## cubic Ar (100) on top of orthorhombic Si₂N₂O (100), fit 2
ML-r²SCAN+rVV10 results
remark: this method failed a lab check
work of interfacial separation: 0.20 J/m²

## orthorhombic NdScO₃ (100) on top of orthorhombic SiS₂ (010)
ML-r²SCAN+rVV10 results
remark: this method failed a lab check
work of interfacial separation: 0.34 J/m²

## tetragonal ThCl₄ (001) on top of cubic ZnS (110)
ML-r²SCAN+rVV10 results
remark: this method failed a lab check
work of interfacial separation: 0.31 J/m²

## hexagonal MnBi (101̄0) on top of cubic Rb₂Se (110), fit 2
ML-r²SCAN+rVV10 results
remark: this method failed a lab check
work of interfacial separation: 0.56 J/m²

## Cmcm V2B3(111) on Ia-3 Gd2O3(110)
ML-r²SCAN+rVV10 results
remark: this method failed a lab check
work of interfacial separation: 1.56 J/m²

## cubic MgSe (100) on top of tetragonal ZrSiO₄ (100)
ML-r²SCAN+rVV10 results
remark: this method failed a lab check
work of interfacial separation: 0.84 J/m²

## I4/mmm Y2BiO2(001) on P63/mmc MoSe2(0001), fit 2
ML-r²SCAN+rVV10 results
remark: this method failed a lab check
work of interfacial separation: 1.31 J/m²

## C2/m NbAs2(20-1) on C2/c ZrMo2O8(001)
ML-r²SCAN+rVV10 results
remark: this method failed a lab check
work of interfacial separation: 0.75 J/m²

## Fm-3m Au(110) on Fm-3m ScN(100)
ML-r²SCAN+rVV10 results
remark: this method failed a lab check
work of interfacial separation: 1.53 J/m²

## tetragonal GeO₂ (100) on top of cubic Ti₃AlN (100)
ML-r²SCAN+rVV10 results
remark: this method failed a lab check
work of interfacial separation: 3.51 J/m²

## cubic NaBr (110) on top of orthorhombic PtSi (011)
ML-r²SCAN+rVV10 results
remark: this method failed a lab check
work of interfacial separation: 0.59 J/m²

## Pm-3n V3Sn(100) on P63mc ZnO(11-20)
ML-r²SCAN+rVV10 results
remark: this method failed a lab check
work of interfacial separation: 2.94 J/m²